Learned estimates of DFT results for materials that may not exist (not calculations)

Crystal, Symmetry, System, Functional, Remark, Result
RaZnSbAu₆F₄, C222, -, ML-HSE06, -, predicted band gap 0.0 eV
IrTe₂/ML MoSi₂N₄ contact, -, -, ML-r2SCAN+rVV10 with HSE06 band edges, this method failed a lab check, electron barrier 1.4 eV
MgSr₁₅Ba₄, P4/mmm, -, ML-r²SCAN, -, formation energy 0.0 eV/atom
Au₂RaF₁₂, P4̄m2, -, "ML-r2SCAN+rVV10, averaged at 300 K", -, mean hole mass 6 mₑ
P6₃/mcm Sc₅Si₃ (0001)/P4̄m2 CdZnTe₂ (100) [zincblende (110)] interface, -, -, ML-r2SCAN+rVV10 with HSE06 band edges, this method failed a lab check, electron barrier 0.4 eV
Th₃P₂N₂ (1 1 0), I2₁3, -, ML-r2SCAN+rVV10, -, surface energy 1.4 J/m2
"a-Ti–Sr–La–O (21.3 at.% Ti, 11.8 at.% Sr, 5 at.% La and 61.9 at.% O)", -, -, ML-r2SCAN+rVV10, a learned potential made the glass, Young's modulus 83 GPa
a-SiO₂/a-HfO₂ (oxide layer: 50% La + 50% Sr), -, -, ML-r²SCAN, a learned potential made the glass; this method failed a lab check; the HfO2 is largely crystalline, threshold shift -0.96 V
Y₂Se₃, Fddd, Hf at the Y position, ML-r2SCAN+rVV10 with HSE06 band edges, further charges may be stable, transition level above valence band (+1/0) 2.0 eV
C15H16O2, P21, "interstitial C, in the growth that favours it most", ML-r2SCAN with HSE06 band edges, further charges may be stable, formation energy with Fermi level in mid gap 2.9 eV
Al₆Ra₅O₁₄, Cmc2₁, -, ML-DD-RSH-CAM with spin-orbit coupling, -, predicted band gap 6.6 eV
FeAsF₆ (101̄0), R3̄m, from the bulk band edges, ML-r²SCAN, -, ionization potential 7.8 eV
Pd (110)/ML MoSi₂N₄ contact, -, -, ML-r2SCAN+rVV10 with HSE06 band edges, this method failed a lab check, electron barrier 0.4 eV
NiCa₂SrBa, P4/mmm, -, ML-r²SCAN, -, formation energy 0.0 eV/atom
P63/mmc Mo2GaC(0001) on Pna21 CdP2(100), -, -, ML-r2SCAN+rVV10 with HSE06 band edges, this method failed a lab check, electron barrier 0.9 eV
VCs₂Te₂Se, C2/m, -, ML-r2SCAN and r2SCAN+rVV10, -, static dielectric constant 7